These calculated values have been blurred a little, so none is exact

- ordered zinc blende SiGe, migration of the Cu interstitial, +1 charge state: approximate r²SCAN (remark: The lowest form's or the saddle's largest moves, in the smaller cell and then in HSE06, add up to over 0.8 Å, so HSE06's value is less sure) migration barrier (in all three dimensions) 0.28 eV
- zircon-type hafnium(IV) silicate, complex of Si on the Hf site and P incorporated on the Si sublattice (Si_Hf–P_Si): approximate HSE06 (remark: P_Si–Si_Hf(-4) may not be converged; P_Si–Si_Hf(-5) can rearrange into a lower defect; P_Si–Si_Hf(-5) may not be converged; the host may rearrange around P_Si–Si_Hf(-4)) transition level above valence band (-4/-5) 6.4 eV
- tungstenite (tungsten(IV) sulfide) [P63/mmc], complex of a W monovacancy and Cl incorporated on the S sublattice (V_W–Cl_S): approximate HSE06 binding energy (positive if they attract) (Cl_S(+1) + v_W(-2) → Cl_S–v_W(-1)) 2.55 eV
- θ-Al2O3 [C2/m], Ga on Al's site next to Si on Al's site: approximate HSE06 transition level above valence band (+1/-1) 5.95 eV
- wurtzite zinc monoxide, migration of the S interstitial, +2 charge state: approximate r²SCAN migration barrier (within the (0 0 1) plane) 0.55 eV
- zinc blende gallium(III) antimonide [F-43m], complex of a Ga monovacancy and Te incorporated on the Sb sublattice (V_Ga–Te_Sb): approximate HSE06 binding energy (positive if they attract) (Te_Sb(+1) + v_Ga(-3) → Te_Sb–v_Ga(-2)) 0.93 eV
- α-quartz SiO2 [P3221], Sn on Si's site next to a vacancy of Si: approximate HSE06 (remark: Sn_Si–v_Si(-1) can rearrange into a lower defect; Sn_Si–v_Si(-2) can rearrange into a lower defect; Sn_Si–v_Si(-2) may not be converged; Sn_Si–v_Si can rearrange into a lower defect) transition level above valence band (-1/-2) 4.48 eV
- baddeleyite (zirconium(IV) oxide), complex of N incorporated on the O sublattice and Al incorporated on the Zr sublattice (N_O–Al_Zr): approximate HSE06 (remark: Al_Zr–N_O(+4) has rearranged away from the named sites) transition level below conduction band (+4/+3) 3.94 eV
- GeO2 [P42/mnm], Zr migration by the vacancy mechanism, rutile, on Ge's site, paired with a vacancy of Ge, charge -4: approximate r²SCAN migration barrier (along [1 1 0]) 3.52 eV
- tetragonal SrTiO3 [I4/mcm], F on O's site next to La on Sr's site: approximate HSE06 (remark: sensitive to the host's soft mode; the perfect host can distort, which the reference lacks) binding energy (positive if they attract) (between neutral defects) 0.23 eV
- w-aluminium nitride, complex of Ti incorporated on the Al sublattice and S incorporated on the N sublattice (Ti_Al–S_N): approximate HSE06 (remark: at or just beyond a band edge in HSE06) transition level above valence band (0/-1) 5.81 eV
- rutile tin(IV) oxide [P42/mnm], complex of a Sn monovacancy and an O monovacancy (V_Sn–V_O): approximate HSE06 (remark: v_O–v_Sn can rearrange into a lower defect; v_Sn(0) can rearrange into a lower defect; the host may rearrange around v_Sn(0); v_Sn can rearrange into a lower defect) binding energy (positive if they attract) (between neutral defects) 4.07 eV
- ferroelectric orthorhombic hafnium(IV) oxide, complex of Si incorporated on the Hf sublattice and N incorporated on the O sublattice (Si_Hf–N_O): approximate HSE06 (remark: N_O–Si_Hf(+4) has rearranged away from the named sites) binding energy (positive if they attract) (N_O(+3) + Si_Hf(+1) → N_O–Si_Hf(+4)) 2.35 eV
- hexagonal boron nitride, complex of a B monovacancy and Mg incorporated on the B sublattice (V_B–Mg_B): approximate HSE06 (remark: Mg_B–v_B(0) can rearrange into a lower defect; Mg_B–v_B(0) has rearranged away from the named sites; Mg_B–v_B(-1) has rearranged away from the named sites; Mg_B–v_B can rearrange into a lower defect) transition level above valence band (0/-1) 1.4 eV
- AlAs [F-43m], P migration by the interstitial mechanism, zinc-blende, charge +1: approximate r²SCAN migration barrier (in all three dimensions) 0.64 eV
- 4H-carborundum, complex of vanadium incorporated on the Si sublattice and Be incorporated on the Si sublattice: approximate HSE06 binding energy (positive if they attract) (Fermi level at the valence band's top) 0.79 eV
- α-gallium mononitride, complex of an interstitial Li atom and Fe incorporated on the Ga sublattice (Li_i–Fe_Ga): approximate HSE06 binding energy (positive if they attract) (Fe_Ga(-1) + Li_i(+1) → Fe_Ga–Li_i(0)) 1.28 eV
- hexagonal lanthanum sesquioxide, migration of the Mo interstitial, +2 charge state: approximate r²SCAN (remark: The lowest form's or the saddle's largest moves, in the smaller cell and then in HSE06, add up to over 0.8 Å, so HSE06's value is less sure; If the spin changes on the way, to 2 unpaired electrons, the barrier in r2SCAN could be as low as 2.43 eV; If the spin changes on the way, to 2 unpaired electrons, the barrier in HSE06 could be as low as 2.43 eV) migration barrier (within the (0 0 1) plane) 2.33 eV
- rutile titanium(IV) oxide, migration of the Ni interstitial, +2 charge state, unpaired electrons: 2: approximate HSE06 (remark: By the program's test, r2SCAN's top is a crossing of two electronic states, and not a smooth saddle) migration barrier (along [0 0 1]) 0.75 eV
- indium gallium zinc oxide (InGaZnO4) [P2/m], complex of Al incorporated on the Zn sublattice and Al incorporated on the Zn sublattice (Al_Zn–Al_Zn), an ordered alloy: approximate HSE06 binding energy (positive if they attract) (between neutral defects) -0.51 eV
- hafnium zirconate (HfZrO4) [Pc], complex of Y incorporated on the Hf sublattice and W incorporated on the Hf sublattice (Y_Hf–W_Hf), an ordered alloy: approximate HSE06 transition level above valence band (-1/-2) 4.72 eV
- diamond-cubic germanium, migration of the Zr interstitial, +2 charge state, unpaired electrons: 2: approximate HSE06 migration barrier (in all three dimensions) 1.6 eV
- elemental silicon-I, complex of substitutional N and substitutional As (N_Si–As_Si): approximate HSE06 binding energy (positive if they attract) (between neutral defects) 1.74 eV
- MgO [Fm-3m], Ga on Mg's site next to Sc on Mg's site: approximate HSE06 binding energy (positive if they attract) (Fermi level at mid-gap) -0.4 eV